However they are worded, all statements below give machine-learned estimates of the named method's results, not calculations or measurements. Some random noise has been added.

The surrogate r2SCAN number for the relaxed work of separation of the Au(111)/LaGaO3(010) (orthorhombic perovskite structure) boundary decorated with 3/4 ML of F (remark: not checked against measurements) is 0.88 J/m².
Result for the nearest-neighbour configuration of the Al-on-Ge substitution and substitutional Ag on the Ge site in rutile GeO2, surrogate HSE06 level, neutral-state binding energy: 0.5 eV.
Note that the surrogate HSE06 pairing energy (isolated neutral defects minus neutral pair, positive if bound) for a defect pair in θ-Al2O3 with one Ru atom in an interstitial position next to an extra Nb atom between lattice sites is 2.7 eV.
The predicted neutral-state binding energy for the Al vacancy paired with Br at a site normally held by O at nearest-neighbour distance in rhombohedral LaAlO3, using surrogate HSE06, is 6.39 eV.
Density functional theory with surrogate r2SCAN puts the dopant segregation energy (positive if the dopant prefers the semiconductor interior to every interface site) for As occupying one Si site at the buried interface of amorphous Y2O3-covered SiGe(001) (remark: an idealized interface; a learned potential made the glass) at about -0.6 eV.
In the case of one Pd atom in an interstitial position sitting between the ScRh film and the SiGe(110) surface (remark: an idealized interface), the minimum segregation energy (interface minus semiconductor interior, at the most favourable site) from surrogate r2SCAN is about -1.4 eV.
Surrogate HSE06 puts the pairwise binding energy for the Pt interstitial immediately neighbouring Li at an interstitial site in germanium (remark: all defects neutral) at about 1.1 eV.
The predicted interfacial segregation energy (energy at the preferred interface site, taking the semiconductor interior as zero) for substitutional C located at the Ge(001)/YPd3 (relaxed from COD 1522384) boundary (remark: an idealized interface), using surrogate r2SCAN, is 0.7 eV.
